Calculated results with some random noise added

We ran approximate HSE06 on a complex of the Y-on-Zr substitution and Sc at a site normally held by Zr at nearest-neighbour separation in monoclinic ZrO2 in P21/c and found that its charge-conserving binding energy for Sc_Zr(-1) + Y_Zr(-1) → Sc_Zr–Y_Zr(-2) is 0.11 eV. We ran approximate HSE06 on a nearest-neighbor pair of an O_i interstitial and substitutional In on the Si sublattice in c-Si and found that its Fermi-level-dependent binding energy at the valence band's top is 0.33 eV. When C occupying one O site in the first coordination shell of La at a site normally held by Al in alpha-Al2O3 is calculated with approximate HSE06, the binding energy, neutral complex from neutral partners is 0.61 eV. When a single N interstitial and the Hf_Al substitutional defect side by side in wurtzite AlN in P63mc is calculated with approximate HSE06, the binding energy (Fermi level at the conduction band's bottom) is 2.1 eV. When the 1NN complex of F on the O sublattice with Ge substituting for In in bixbyite In2O3 is calculated with approximate HSE06, the binding energy for F_O(+1) + Ge_In(+1) → F_O–Ge_In(+2) is -0.48 eV. When Zr on Hf's site next to a vacancy of O in monoclinic HfO2 in P21/c is calculated with approximate HSE06, the pair binding energy at total charge 0 is -0.37 eV. When the 1NN complex of substitutional Ga on the Si site with an interstitial Cu atom in alpha-quartz SiO2 is calculated with approximate HSE06 (remark: the host may rearrange around Ga_Si–Cu_i(-2); the host may rearrange around Cu_i(-1)), the binding energy of the complex formed via Ga_Si(-1) + Cu_i(-1) → Ga_Si–Cu_i(-2) is -0.17 eV. When one S atom in place of a host N atom directly beside one Si atom in place of a host B atom in BN in F-43m is calculated with approximate HSE06, the binding energy (positive if they attract) (S_N(+1) + Si_B(-1) → S_N–Si_B(0)) is 0.46 eV. When the 1NN complex of O occupying one N site with O substituting for N in β-Si3N4 is calculated with approximate HSE06 (remark: the host may rearrange around O_N(-1)), the reaction energy gain for O_N(-1) + O_N(+1) → O_N–O_N(0) is 1.12 eV. We ran approximate HSE06 on Zn replacing a Ga atom beside a Sn_In substitution in InGaZnO4 in P2/m (an ordered alloy) and found that its pair binding energy at total charge 0 is -0.22 eV. When the first-neighbour pair formed by O at an interstitial site and one P atom in place of a host Si atom in 4H-SiC in P63mc is calculated with approximate HSE06, the association energy for P_Si(+1) + O_i(-2) → P_Si–O_i(-1) is 0.78 eV. When arsenic in place of one germanium atom paired with a V_O vacancy in rutile GeO2 is calculated with approximate HSE06, the neutral binding energy is 1.53 eV.